# Values estimated by a neural network for real and hypothetical materials

[ML-r2SCAN] Sn3Al/amorphous alumina stack (remark: a learned potential made the glass; this method failed a lab check): effective work function = 4.09 eV
[ML-r2SCAN] Co6Ni5 intermetallic (C2/m): bulk resistivity at room temperature = 2.86 uOhm cm
[ML-r2SCAN+rVV10] HfNI (2L) (remark: this method failed a lab check): separation work = 0.277 J m⁻²
[ML-RPBE] YCuZn intermetallic (C2/m), (100) surface: H adsorption energy (RPBE) = -0.47 eV
[ML-r2SCAN+rVV10] film of chromium monoboride (010) on calcium orthostannate (101) (remark: this method failed a lab check): interface separation energy = 1.90 J m⁻²
[ML-HSE06] Ca3LaIr intermetallic (C2/m): estimated energy band gap = 0.00 eV
[ML-r2SCAN] Pd2B in contact with germanium(110): γ_int = 0.29 J m⁻²
[ML-r2SCAN] ScCuAl4 intermetallic (P4/mmm): modulus of rigidity (G) = 68 GPa
[ML-r2SCAN+D4] Na3CuTa8F48 (P-1), (100) surface: valence band maximum below the vacuum level = 9.46 eV
[ML-r2SCAN] LuAlGe2O6 (Cm): modulus of rigidity (G) = 62 GPa
[ML-DD-RSH-CAM] MgS2O7 (Pa-3), O vacancy (remark: further charges may be stable): ε(+1/0) − Ev = 3.89 eV
[ML-HSE06+SOC] aluminum antimonide/InAs1−xPx (x = 0.3125) heterostructure, (001) orientation, at the in-plane lattice constant of In0.625Al0.375As (remark: this method failed a lab check): CBM of InAs0.6875P0.3125 relative to AlSb = -0.98 eV
[ML-r2SCAN+rVV10] lead(100)–MoSSe monolayer (Se side down) interface: ideal work of separation (unrelaxed) = 0.38 J m⁻²
[ML-r2SCAN] magnesium sulfide MgS (P6_3mc), lithium substituting for magnesium (LiMg) (remark: further charges may be stable): ε(0/-1) − Ev = 1.30 eV
[ML-r2SCAN] Cs2BaMgH6 (Cmc21): modulus of rigidity (G) = 11.0 GPa
[ML-HSE06] Li3Dy3Te2O12 (Ia-3d) (remark: 4f levels left out): estimated energy band gap = 5.28 eV
[ML-r2SCAN] Al26.3Si17.5O19.7N36.5 glass (remark: a learned potential made the glass): zero-frequency dielectric constant = 9.2
[ML-r2SCAN] Mn2SiSe (010) (Cmcm): surface energy σ = 0.08 J m⁻²
[ML-r2SCAN+rVV10] CdTi6N4 (Cmmm): modulus of rigidity (G) = 116 GPa
[ML-r2SCAN+rVV10 with HSE06 band edges] Re(0001) on Li2SiO3(100) (lithium metasilicate structure): n-type Schottky barrier height = 3.11 eV
[ML-r2SCAN] Co3Mn on amorphous SiO2 (remark: a learned potential made the glass): work of separation W_sep without relaxation = 1.13 J m⁻²
[ML-r2SCAN with HSE06 band edges] yttrium monosulfide in contact with InGaP2(001) (remark: this method failed a lab check): n-type Schottky barrier height = 0.92 eV
[ML-r2SCAN] PmY3 intermetallic (P6_3/mmc): modulus of rigidity (G) = 23.4 GPa
[ML-HSE06] MgSn(VO4)2 (C2/m): high-frequency dielectric constant = 3.53